Machine-learning estimates for known or invented materials.

At the ML-r²SCAN+rVV10 with HSE06 band edges level, LuN (100) on NdOCl (001) (remark: 4f levels left out) shows a valence band discontinuity ΔE_v (positive if higher in LuN) of 4.39 eV.

According to ML-r²SCAN+rVV10 with HSE06 band edges, Mg₃NF₃ (100) on Ga₂Te₅ (100), lattice match 2 has a valence band discontinuity ΔE_v (positive if higher in Mg₃NF₃) of -0.55 eV.

According to ML-r²SCAN+rVV10 with HSE06 band edges, C2/c LaNbO4(110) on Fm-3m CaF2(111) has a valence band discontinuity ΔE_v (positive if higher in LaNbO₄) of 3.15 eV.

At the ML-r²SCAN+rVV10 with HSE06 band edges level, Cu₂ZnGeSe₄ (001) on tetragonal BaTiO₃ (110), lattice match 2 shows a valence band discontinuity ΔE_v (positive if higher in Cu₂ZnGeSe₄) of 2.56 eV.

According to ML-r²SCAN+rVV10 with HSE06 band edges, Zn₂SnO₄ (010) [spinel (110)] on InGaO₃ (11-20) has a valence band discontinuity ΔE_v (positive if higher in Zn₂SnO₄) of 0.63 eV.

According to ML-r²SCAN+rVV10 with HSE06 band edges, P41212 SiO2(100) on P63/mmc BaAgSb(10-10) has a valence band discontinuity ΔE_v (positive if higher in SiO₂) of -4.94 eV.

At the ML-r²SCAN+rVV10 with HSE06 band edges level, Sc₂Si₂O₇ (110) on Sr₂Ta₂O₇ (010) shows a valence band discontinuity ΔE_v (positive if higher in Sc₂Si₂O₇) of 0.05 eV.

According to ML-r²SCAN+rVV10 with HSE06 band edges, Im-3 IrP3(100) on P41212 SiO2(001), fit 2 has a valence band discontinuity ΔE_v (positive if higher in IrP₃) of 4.56 eV.

At the ML-r²SCAN+rVV10 with HSE06 band edges level, BAs (110) on CuInS₂ (101) shows a valence band discontinuity ΔE_v (positive if higher in BAs) of 0.36 eV.

According to ML-r²SCAN+rVV10 with HSE06 band edges, BaMgF₄ (010) on SnF₃ (110), lattice match 2 has a valence band discontinuity ΔE_v (positive if higher in BaMgF₄) of -2.71 eV.

At the ML-r²SCAN+rVV10 with HSE06 band edges level, orthorhombic BaTiO₃ (010) on PrOBr (001) (remark: 4f levels left out) shows a valence band discontinuity ΔE_v (positive if higher in BaTiO₃) of 0.46 eV.

At the ML-r²SCAN+rVV10 with HSE06 band edges level, CsBr (110) on rhombohedral ZnCN₂ (11-20) shows a valence band discontinuity ΔE_v (positive if higher in CsBr) of -1.01 eV.

At the ML-r²SCAN+rVV10 with HSE06 band edges level, Ba₅Ta₄O₁₅ (0001) on rhombohedral Al₂O₃ (0001) shows a valence band discontinuity ΔE_v (positive if higher in Ba₅Ta₄O₁₅) of -0.12 eV.

According to ML-r²SCAN+rVV10 with HSE06 band edges, MgBr₂ (0001) on CeO₂ (110) has a valence band discontinuity ΔE_v (positive if higher in MgBr₂) of -1.97 eV.

According to ML-r²SCAN+rVV10 with HSE06 band edges, P63/mmc YCuO2(10-10) on Fm-3m ZrO2(111) has a valence band discontinuity ΔE_v (positive if higher in YCuO₂) of 1.66 eV.

At the ML-r²SCAN+rVV10 with HSE06 band edges level, R3m ZrCl2(0001) on F-43m GaSb(110) shows a valence band discontinuity ΔE_v (positive if higher in ZrCl₂) of -0.02 eV.

According to ML-r²SCAN+rVV10 with HSE06 band edges, BaTe (100) on BaSe (100), lattice match 2 has a valence band discontinuity ΔE_v (positive if higher in BaTe) of 0.53 eV.

At the ML-r²SCAN+rVV10 with HSE06 band edges level, Ca₂Ge (100) on SnO₂ (101) shows a valence band discontinuity ΔE_v (positive if higher in Ca₂Ge) of 3.39 eV.

At the ML-r²SCAN+rVV10 with HSE06 band edges level, Cs₂O (0001) on CaMoO₄ (112) shows a valence band discontinuity ΔE_v (positive if higher in Cs₂O) of 4.19 eV.

At the ML-r²SCAN+rVV10 with HSE06 band edges level, Cmcm Ca3VN3(001) on F-43m AlP(110) shows a valence band discontinuity ΔE_v (positive if higher in Ca₃VN₃) of 0.35 eV.

At the ML-r²SCAN+rVV10 with HSE06 band edges level, Fm-3m CaF2(110) on P212121 ZnO2H2(010) shows a valence band discontinuity ΔE_v (positive if higher in CaF₂) of -2.10 eV.

According to ML-r²SCAN+rVV10 with HSE06 band edges, AgGaTe₂ (110) on c-BN (110) has a valence band discontinuity ΔE_v (positive if higher in AgGaTe₂) of 2.42 eV.

At the ML-r²SCAN+rVV10 with HSE06 band edges level, tetragonal HfO₂ (001) on GdGaO₃ (110) (remark: 4f levels left out) shows a valence band discontinuity ΔE_v (positive if higher in HfO₂) of -0.09 eV.

At the ML-r²SCAN+rVV10 with HSE06 band edges level, Sb₂Se₃ (101) on LuN (100) shows a valence band discontinuity ΔE_v (positive if higher in Sb₂Se₃) of -0.91 eV.